ML estimates for materials that may not exist (not first-principles results):

When triclinic NaSc3Tl4Ag6PdF30 in P-1, no. 2 is calculated with ML-HSE06, the estimated E_gap is 1.79 eV.